Rough figures, taken from calculations and perturbed at random.

As for crystalline Nb on amorphous ZrO2 with 2 O/nm² between them (remark: a learned potential made the glass), the unrelaxed work of separation with approximate r²SCAN comes out at 2.9 J m-2.
With the approximate r2SCAN+rVV10 functional, the unrelaxed work of separation W_sep for monolayer HfS2 on Rh(111) (remark: the sheet didn't stay whole) works out to 2.05 J m-2.
What does approximate r2SCAN+rVV10 give for the unrelaxed work of separation W_sep of ML TiS3 in contact with VTe2? about 0.21 J m-2.
Property: unrelaxed work of separation; system: a RuSn/amorphous SiO2 stack (remark: a learned potential made the glass); approximate r²SCAN value: 0.3 J m-2.
The short answer is that the approximate r2SCAN+rVV10 unrelaxed work of separation W_sep for ML h-BN in contact with W(100) is about 2.1 J m-2.
The approximate r²SCAN prediction for the unrelaxed work of separation of a largely disordered IrSc/amorphous ZrO2 stack, with 4.5 O/nm² at the interface (remark: a learned potential made the glass) is 3.75 J m-2.
Density functional theory with approximate r2SCAN+rVV10 puts the unrelaxed work of separation W_sep for monolayer TiS3 on CuZn(110) at about 1.0 J m-2.
The approximate r²SCAN number for the unrelaxed work of separation of a crystalline NbTi/amorphous Al2O3 stack, with 2 O/nm² at the interface (remark: a learned potential made the glass) is about 3.3 J m-2.
Approximate r2SCAN+rVV10 predicts the unrelaxed work of separation W_sep for ML PdSe2 in contact with TaN(100) (remark: the sheet didn't stay whole) to be 3.9 J m-2.
This section concerns a PtV/amorphous ZrO2 stack (remark: a learned potential made the glass), whose unrelaxed work of separation in approximate r²SCAN is about 3.03 J m-2.
Question: For monolayer WSSe (S side down) on Co(0001), what is the unrelaxed work of separation W_sep in approximate r2SCAN+rVV10? Answer: 1.54 J m-2.
For the unrelaxed work of separation W_sep of ML SnSe2 in contact with Ti3C2Cl2, approximate r2SCAN+rVV10 yields 0.46 J m-2.
Turning to ML GeSe in contact with TaN(100) (remark: the sheet didn't stay whole), the approximate r2SCAN+rVV10 unrelaxed work of separation W_sep amounts to 3.1 J m-2.
The unrelaxed work of separation obtained with approximate r²SCAN for crystalline NiPt on amorphous HfO2 with 4.5 O/nm² between them (remark: a learned potential made the glass) is 1.4 J m-2.
With exchange and correlation described by approximate r²SCAN, the unrelaxed work of separation for a crystalline Mo3ZrC4/amorphous ZrO2 stack (remark: a learned potential made the glass) is about 1.71 J m-2.
